Surrogate-model predictions

ML-predicted HSE run on quartz-type germanium dioxide, pair made of an Al atom occupying a Ge lattice site and a Lu atom occupying a Ge lattice site (remark: shallow levels aren't counted) finished: (+1/0) thermodynamic transition level above the valence band edge = 1.28 eV
ML-HSE run on 4H-SiC (space group P63mc), Ti on Si's site next to interstitial C finished: association energy (positive means attraction) for Ti_Si[0] + C_i[+2] -> (Ti_Si-C_i)[+2] = 0.91 eV
estimated HSE run on alpha-alumina (space group R-3c), pair made of a Re atom occupying an Al lattice site and a Zr atom occupying an Al lattice site (remark: shallow levels aren't counted) finished: (0/−1) thermodynamic transition level above the valence band edge = 6.24 eV
ML-HSE run on monoclinic HfO2 (space group P21/c), Be on Hf's site next to Sn on Hf's site finished: association energy (positive means attraction) for Be_Hf[+2] + Sn_Hf[0] -> (Be_Hf-Sn_Hf)[+2] = 0.38 eV
ML-predicted HSE run on c-silicon, pair made of substitutional Te and Mn at an interstitial site (remark: shallow levels aren't counted) finished: (+1/0) thermodynamic transition level above the valence band edge = 1.13 eV
ML-HSE run on ZB indium phosphide, pair made of Cl at an interstitial site and Mn at an interstitial site (remark: shallow levels aren't counted) finished: (+2/+1) thermodynamic transition level below the conduction band edge = 0.92 eV
ML-predicted HSE run on B3 aluminum arsenide, pair made of a C atom occupying an As lattice site and a F atom occupying an As lattice site (remark: shallow levels aren't counted) finished: (0/−1) thermodynamic transition level below the conduction band edge = 0.75 eV
ML-predicted HSE run on ordered Hf0.5Zr0.5O2 (space group Pc), pair made of a Sr atom occupying a Hf lattice site and a Zn atom occupying a Hf lattice site, ordered alloy finished: association energy (positive means attraction) for Fermi level at the host's own trapped hole's level = 0.75 eV